Neural-network predictions for possibly hypothetical materials.

When hexagonal AlPa₂C in P6₃/mmc, hexagonal is calculated with ML-r²SCAN, the bulk elastic modulus is 101 GPa.

When the Lu₂Ti₂O₇(110)/GaAs(111)A heterointerface, fit 2 is calculated with ML-r2SCAN+rVV10 with HSE06 band edges, the valence-band offset (film minus the substrate) is -3.68 eV.

When tetragonal AlIn₅La in P4/mmm, tetragonal is calculated with ML-r²SCAN, the predicted bandgap energy is 0.00 eV.

When the cubic La₂O₃(110)/Cu₃VSe₄(100) heterointerface is calculated with ML-r2SCAN+rVV10 with HSE06 band edges, the valence-band offset (film minus the substrate) is -1.06 eV.

When monoclinic In₂CuLa₂ in C2/m, monoclinic is calculated with ML-r²SCAN, the predicted bandgap energy is 0.00 eV.

We ran ML-r2SCAN with HSE06 band edges on Zn/6H-SiC(0001̄) (remark: this method failed a lab check) and found that its φBn is 2.47 eV.

We ran ML-r²SCAN on the interchange of one Hf atom and one Sr atom in orthorhombic HfSr₂O₄ in Pna2₁, orthorhombic (charge: 0) and found that its energy cost of swapping two nearby atoms is 2.80 eV.

We ran ML-r2SCAN+rVV10 on melt-quenched amorphous Ta-Ge-Bi-O (cation ratio Ta:Ge:Bi = 82:11:7) (remark: a learned potential made the glass) and found that its formation energy per atom is -2.82 eV atom⁻¹.